# A fitted model's guesses for known or invented materials (not first-principles results)

1. orthorhombic SeTe₃VY [Amm2]: ML-r2SCAN+rVV10 elastic constant (C11) 69 GPa
2. Sr6Ag2Hg [Fmmm]: ML-r2SCAN elastic constant (C11) 38 GPa
3. GdCr3Ga15Bi [P4/mmm]: ML-r2SCAN elastic constant (C11) 139 GPa
4. tetragonal AlPt₃ [I-42d]: ML-r2SCAN elastic constant (C11) 321 GPa